Estimated by a model fitted to DFT

| formula | functional | remark | work of separation [J/m²] |
|---|---|---|---|
| tetragonal Nb$_{4}$O$_{5}$(201)/orthorhombic SrY$_{2}$O$_{4}$(100) junction | ML-predicted r2SCAN+rVV10 | this method failed a lab check: work of separation | 0.88 |
| GeO$_{2}$(110) (rutile type) covered by Pt$_{3}$Sn(111) | ML-predicted r2SCAN+rVV10 | this method failed a lab check: a work of adhesion's change between two substrates | 0.86 |
| cubic Co(100)/tetragonal RuIn$_{3}$(001) junction | ML-predicted r2SCAN+rVV10 | this method failed a lab check: work of separation | 2.56 |
| cubic Pd(100)/hexagonal TlInS$_{2}$(0001) junction | ML-predicted r2SCAN+rVV10 | this method failed a lab check: work of separation | 1.13 |